# Estimates from a network trained on simulations for real and hypothetical materials

Ca6AgMo2Pt in Immm by ML-r²SCAN => highest plasma frequency 2.96 eV
tetragonal B5 Fe5 K2 Mn1 Na3 Nb2 in I4mm, #107 by ML-r²SCAN => highest plasma frequency 2.24 eV
trigonal In1 Se6 Ti2 V1 in P-31m, #162 by ML-r²SCAN => highest plasma frequency 1.58 eV
tetragonal As1 Mg1 Zr1 in P4/nmm, #129 by ML-r²SCAN => highest plasma frequency 4.40 eV
monoclinic Ba1 F2 In3 in C2/m, #12 by ML-r2SCAN+rVV10 => highest plasma frequency 4.01 eV
rhombohedral Au4 Mg1 Pd1 S2 in R-3m, #166 by ML-r²SCAN => highest plasma frequency 3.45 eV
tetragonal B2 Mg2 Mn1 Rh5 in P4/mbm, #127 by ML-r²SCAN => highest plasma frequency 4.80 eV
orthorhombic Ca1 Ge3 Sr2 V1 Zn3 in Fdd2, #43 by ML-r²SCAN => highest plasma frequency 2.09 eV
orthorhombic Al5 Ga22 K6 Pr3 in Cmcm, #63 by ML-r²SCAN => highest plasma frequency 3.34 eV
hexagonal Ac2 Se1 Si1 in P63/mmc, #194 by ML-r2SCAN+rVV10 => highest plasma frequency 0.88 eV
orthorhombic V1 Zn2 Zr2 in Cmmm, #65 by ML-r²SCAN => highest plasma frequency 3.25 eV
La3RhN4 in C2/m by ML-r²SCAN => highest plasma frequency 1.74 eV
ScCu8Zn4 in I4/mmm by ML-r²SCAN => highest plasma frequency 5.95 eV
tetragonal Cu1 Pd6 Pt1 in I4/mmm, #139 by ML-r²SCAN => highest plasma frequency 5.34 eV
Y4Zn17Pd2Pt in Pmm2 by ML-r²SCAN => highest plasma frequency 5.09 eV
HfNiCuAg in R3m by ML-r²SCAN => highest plasma frequency 5.02 eV
Sr5Ga2Sn5 in C2/m by ML-r²SCAN => highest plasma frequency 3.59 eV
tetragonal Al1 Ga2 Zr1 in I-4m2, #119 by ML-r²SCAN => highest plasma frequency 5.22 eV
monoclinic C2 Ce2 Te1 in C2/c, #15 by ML-r²SCAN => highest plasma frequency 0.93 eV
tetragonal Al1 Ir6 Ni1 Sr2 in I4mm, #107 by ML-r²SCAN => highest plasma frequency 2.97 eV
tetragonal Ga3 Sm5 in I4/mcm, #140 by ML-r²SCAN => highest plasma frequency 1.99 eV
monoclinic In2 Zn4 Zr1 in P2/m, #10 by ML-r²SCAN => highest plasma frequency 5.30 eV
tetragonal Au1 Hf2 Pd9 in P4/mmm, #123 by ML-r²SCAN => highest plasma frequency 4.28 eV
monoclinic Ga4 Pd2 Zr3 in C2/m, #12 by ML-r²SCAN => highest plasma frequency 3.61 eV